Machine-learning estimates, not calculations

{"compound": "rutile stannic oxide", "system": "migration of the indium interstitial, +1 charge state", "method": "estimated r2SCAN meta-GGA", "migration barrier [eV]": 0.6}
{"compound": "ordered Hf₀.₅Zr₀.₅O₂", "space_group": "#7", "system": "manganese substituting for hafnium complexed with beryllium substituting for hafnium (Mn_Hf–Be_Hf), ordered alloy phase", "method": "surrogate HSE06 hybrid DFT", "remark": "shallow levels aren't counted", "(-2/-3) level's depth below the conduction band minimum [eV]": 3.31}
{"compound": "gallium(III) nitride (GaN)", "system": "nitrogen on the gallium site complexed with beryllium substituting for gallium (N_Ga–Be_Ga)", "method": "estimated HSE06 hybrid DFT", "pairing energy (Be_Ga′ + N_Ga′ ⇌ (Be_Ga-N_Ga)′′, > 0 is attractive) [eV]": -0.06}
{"compound": "3C-carborundum", "system": "migration of the W_C–Va_C pair, +1 charge state", "method": "ML-estimated r2SCAN meta-GGA", "migration barrier [eV]": 5.57}
{"compound": "GaAs", "space_group": "F-43m", "system": "Hf migration by the interstitial mechanism, zinc-blende, charge +2", "method": "surrogate HSE06 hybrid DFT", "migration barrier [eV]": 1.87}
{"compound": "C", "space_group": "Fd-3m", "system": "In on C's site next to interstitial Cr", "method": "ML-estimated HSE06 hybrid DFT", "pairing energy (neutral defects, > 0 is attractive) [eV]": 4.9}
{"compound": "monoclinic zirconium oxide", "system": "zirconium on the oxygen site complexed with silicon substituting for zirconium (Zr_O–Si_Zr)", "method": "estimated HSE06 hybrid DFT", "pairing energy (Si_Zr× + Zr_O• ⇌ (Si_Zr-Zr_O)•, > 0 is attractive) [eV]": 2.6}
{"compound": "hafnium dioxide (HfO₂)", "space_group": "#29", "system": "tantalum substituting for hafnium complexed with molybdenum substituting for hafnium (Ta_Hf–Mo_Hf)", "method": "estimated HSE06 hybrid DFT", "pairing energy (Mo_Hf′′ + Ta_Hf′ ⇌ (Mo_Hf-Ta_Hf)′′′, > 0 is attractive) [eV]": 0.4}